Surrogate-model predictions

{"formula": "Cu3Au(111) on NbO(110) (niobium monoxide structure)", "xc": "ML-r2SCAN+rVV10", "remark": "this method has passed no lab check, and failed one on pairs that react", "ideal work of separation (W_sep) [J/m^2]": 2.99}